Formula  Functional  Work function of CoB minus that of Ti$_{2}$C [eV]
Pnma CoB(110) on Fd-3m Ti2C(100)  ML-r²SCAN+rVV10  1.34